Estimated by a model fitted to DFT

F on O's site next to interstitial C in α-Al2O3 was studied in ML-estimated HSE06 (remark: shallow levels aren't counted), where its 0/-1 ionization level above the VBM equals 4.84 eV.